| Compound | Functional | Remark | Rigid work of separation [J/m²] |
|---|---|---|---|
| a-ZrO2–crystalline HfZrN2 interface | ML-r2SCAN | a learned potential made the glass | 2.41 |
| a-HfO2–Ag3Ru interface | ML-r2SCAN | a learned potential made the glass | 0.60 |